Estimates, from a fitted model

For each compound: ML-estimated band gap [electron volts]; ML-estimated thermal conductivity κ [W/(m K)]; ML-estimated enthalpy of formation [eV/atom]
Ti3Ga2H2PbO11 = 3.32 1.59 -2.42
Cs4Hg0.9Ag0.1Se4HO0.5 = 1.58 0.366 -0.96
ordered AlCuSe0.5S1.5 = 3.22 2.47 -0.95
CsBaAsO4 = 5.32 1.43 -2.40
Na3VO4 = 3.67 2.62 -2.31
MnInTeO6 = 2.15 5.4 -1.64
RbSmF4 (rubidium samarium fluoride) = 10.08 2.14 -3.96
Na2Pr2Al6Zn3Se16 = 2.76 0.89 -1.25
PbZr0.1Ti0.9O3 (space group P4mm) = 3.65 2.10 -2.54
Mg0.96Hg0.04Ag2SiSe4 = 2.39 0.389 -0.61
YCd3P3 = 1.08 3.08 -0.63
Si2.99Y0.01Ga1.2Bi0.8 = 0.54 5.3 0.01
As0.75C2H8NO6P0.25 = 5.40 1.09 -0.92
Li0.8Ag0.2AlSe2 (lithium silver aluminum selenide) (space group Pna21, #33) = 3.40 1.55 -1.16
Hg4.8Zn0.2In2Se8 (mercury zinc indium selenide) = 0.86 0.78 -0.37
Y2Na0.3O2.77Be0.15 = 5.18 4.11 -3.55
Sb2Se0.5S2.5 = 1.48 1.03 -0.28
Ru0.86Co0.14O2 = 0.48 10.9 -1.12
NdSi3N5 = 4.24 7.1 -1.44
GaAs0.7Bi0.3 = 0.39 6.2 -0.28
Ti0.97V0.03BrO = 1.93 3.42 -2.45
BaSrWO5 (barium strontium tungsten oxide) = 3.86 1.45 -2.92
YTlTe2 (yttrium thallium telluride) = 1.03 1.03 -1.18
Zr0.21Ti0.79PbO3 = 3.77 1.63 -2.56